compound & space group & theory & interband ε2 (1.25 eV) \\
\hline
YCuPtTl & F-43m, #216 & ML-r²SCAN & 25.4 \\